Surrogate-model predictions

Crystal; Theory; Ideal work of separation [J/m^2]
Pnma Cr3C2(001) on Im-3m Li(110); estimated r2SCAN+rVV10; 2.1
C2/m AlNbO4(20-1) on I4/mmm SnF4(001); estimated r2SCAN+rVV10; 0.22